Within ML-r²SCAN, the Pd3Zr/a-Al2O3 interface, with 4.5 interfacial O atoms per nm² (remark: a learned potential made the glass) is found to have an unrelaxed W_sep of 3.2 J m-2.
the Ba3Ni/a-HfSiO4 interface, with 2 interfacial O atoms per nm² was studied in ML-r²SCAN (remark: a learned potential made the glass), where its unrelaxed W_sep equals 2.3 J m-2.
the Al3Ir/a-Al2O3 interface was studied in ML-r²SCAN (remark: a learned potential made the glass), where its unrelaxed W_sep equals 1.8 J m-2.
the AgMg/a-SiO2 interface was studied in ML-r²SCAN (remark: a learned potential made the glass), where its unrelaxed W_sep equals 1.1 J m-2.